Estimated by a model fitted to DFT

Ce(111) on SnO2(101) (rutile structure) | surrogate r2SCAN+rVV10 (remark: this method failed a lab check: a work of adhesion's change between two substrates) | work of separation: 5.94 J/m²
pyroxene-type BiGaO3(001) with a cubic Cu3NbS4(110) overlayer | surrogate r2SCAN+rVV10 | work of separation: 0.69 J/m²
tetragonal Hf3Si2(100) with an orthorhombic HfSi2(010) overlayer | surrogate r2SCAN+rVV10 | work of separation: 3.9 J/m²
tetragonal ZrO2(100) with a tetragonal TiAlN2(001) [rock salt (100)] overlayer | surrogate r2SCAN+rVV10 (remark: this method failed a lab check: work of separation) | work of separation: 2 J/m²
trigonal Hf2N2S(01-11) with an A15 Nb3Au(100) overlayer | surrogate r2SCAN+rVV10 (remark: this method failed a lab check: work of separation) | work of separation: 2.05 J/m²
P63/mmc Ti2AlC(0001) on P63/mmc Hf(10-10) | surrogate r2SCAN+rVV10 | work of separation: 3.92 J/m²
tetragonal K2PdCl4(100) with a cubic NiAl(111) overlayer | surrogate r2SCAN+rVV10 (remark: this method failed a lab check: work of separation) | work of separation: 0.85 J/m²
fcc Ag(100) with a cubic TaIr3(100) overlayer | surrogate r2SCAN+rVV10 | work of separation: 3.5 J/m²